Estimates, from a fitted model

# ML-estimated CTE [10⁻⁶/K]
CdKBr3 is 30.2
Mg0.94Ir0.06 is 22.6
BiZr2KS6 is 13.1
SiHgPO5 is 11.8
SnPd2 is 16.9
Re0.45Ru0.55 is 6.0
In2Sr3Si3O12 is 7.8
Na0.94Ti0.9Ni0.1O2 is 13.4
Ca2DyNbO6 is 9.6
AlRbSi2O6 is 9.9
In3LiTe3Se4 is 15.3
Ir0.9Re0.1 is 6.1
Y0.75Lu1.25O3 is 8.0
TmSiRu2C is 8.0
SbZrF6 is 18.8
K2DyZn2 is 31.9